Estimated by a model fitted to DFT

GeO2 (P3121), interstitial Mn diffusion, α-quartz, charge +1
functional: surrogate r2SCAN
rate-limiting migration barrier: 0.36 eV

bixbyite In2O3, Ge_In-Mn_i complex
functional: ML-predicted HSE06
fixed-charge binding energy (q = +3): -0.31 eV

h-BN, F_N-Si_N pair
functional: ML-estimated HSE06
remark: shallow levels aren't counted
+1/0 level relative to the VBM: 3.31 eV

SiGe, ordered as zinc blende (the real alloy is random), substitutional manganese on the germanium sublattice paired with an extra, interstitial oxygen atom
functional: ML-predicted HSE06
binding energy for all-neutral constituents: 0.59 eV

germanium, Be in place of one Ge atom paired with a Cu interstitial
functional: ML-estimated HSE06
binding energy (Fermi level at the valence band's top): 0.77 eV

silicon, In occupying one Si site paired with the Ni_Si substitutional defect at nearest-neighbour distance
functional: surrogate HSE06
pair binding energy at total charge -1: 0.65 eV

cubic GaAs, In_Ga-Si_Ga pair
functional: ML-HSE06
binding energy (positive if they attract) (Fermi level at the conduction band's bottom): 0.02 eV

alpha-quartz SiO2 (P3221), Na on the Si sublattice next to a vacancy on the O sublattice
functional: ML-HSE06
remark: shallow levels aren't counted
E_C − ε(-1/-2): 2.71 eV

α-Al2O3 (R-3c), Ga on O's site next to Li on Al's site
functional: ML-estimated HSE06
remark: shallow levels aren't counted
energy of the +5/+4 transition above the valence band top: 0.88 eV

HfSiO4 (I41/amd), La occupying one Hf site in the first coordination shell of the B-on-Hf substitution
functional: estimated HSE06
binding energy (attraction positive) for B_Hf(0) + La_Hf(-1) → B_Hf–La_Hf(-1): 0.83 eV

2H-MoS2 (P63/mmc), Re_Mo-Sr_Mo pair
functional: surrogate HSE06
remark: shallow levels aren't counted
thermodynamic 0/-1 level above the valence band: 0.32 eV

β-Si3N4, Te_N-Zr_Si complex
functional: estimated HSE06
binding energy (positive if they attract) (between neutral defects): 1.84 eV

monoclinic HfO2 (P21/c), substitutional Ag on the Hf site and an interstitial Fe atom side by side
functional: surrogate HSE06
remark: shallow levels aren't counted
energy of the +1/0 transition above the valence band top: 1.68 eV

zinc-blende GaSb, complex of the V_Ga defect and substitutional Mg on the Ga site at nearest-neighbour separation
functional: estimated HSE06
binding energy (positive if they attract) (Mg_Ga(-1) + v_Ga(-2) → Mg_Ga–v_Ga(-3)): -0.21 eV

zinc-blende InP (F-43m), As_P-Li_In pair
functional: surrogate HSE06
binding energy of the complex formed via As_P(0) + Li_In(-2) → As_P–Li_In(-2): 0.13 eV

Hf0.5Zr0.5O2 in hafnia's polar orthorhombic form, with Hf and Zr in alternate (001) planes, nearest-neighbor pair of a N atom at an interstitial site and La replacing a Hf atom
functional: estimated HSE06
remark: shallow levels aren't counted
CBM-referenced depth of ε(+2/+1): 4.19 eV

Si2N2O (Cmc21), migration of interstitial Re, orthorhombic, charge +2
functional: estimated r2SCAN
migration barrier: 0.79 eV

4H-SiC, complex of nitrogen substituting for silicon and a Sc_Si substitution
functional: ML-estimated HSE06
energy released by the reaction N_Si(-1) + Sc_Si(-1) → N_Si–Sc_Si(-2): 0.29 eV

beta-Ga2O3 (C2/m), O at an interstitial site paired with the Cu-on-Ga substitution at nearest-neighbour distance
functional: ML-estimated HSE06
remark: shallow levels aren't counted
transition level below conduction band (-1/-2): 1.24 eV

MgO (Fm-3m), one Re atom in place of a host Mg atom directly beside the Cl_O substitutional defect
functional: surrogate HSE06
stabilization energy of the pair in Cl_O(+1) + Re_Mg(-1) + e⁻ → Cl_O–Re_Mg(-1): 1.27 eV

bixbyite Y2O3, single H interstitial and the W-on-Y substitution on neighbouring sites
functional: ML-estimated HSE06
remark: shallow levels aren't counted
ε(+1/0) referenced to the valence band edge: 3.73 eV

zinc-blende GaP, C on the P sublattice in the first coordination shell of Se occupying one P site
functional: ML-predicted HSE06
binding energy associated with C_P(-1) + Se_P(+1) → C_P–Se_P(0): 0.39 eV

cubic Sc2O3 (Ia-3), Cl atom occupying an O site next to interstitial N
functional: ML-predicted HSE06
binding energy (Fermi level at the conduction band's bottom): 0.7 eV

tetragonal SnO, complex of an Al atom occupying a Sn site and Hf in place of one Sn atom
functional: surrogate HSE06
remark: shallow levels aren't counted
thermodynamic 0/-1 level above the valence band: 0.3 eV